ZrHoF7 (P21, No. 4) was studied in ML-r2SCAN (remark: 4f levels left out), where its predicted least direct gap equals 7.04 eV.
ZnYF5 (Immm, No. 71) was studied in ML-HSE06, where its predicted least direct gap equals 7.58 eV.